Predictions of a model fitted to DFT:

Compound  Theory  Estimated band gap Eg of Al0.4375Ga0.5625As [eV]
InAs0.9375P0.0625/Al0.4375Ga0.5625As on Zn0.5Cd0.5Se(001)  ML-HSE06+SOC  1.4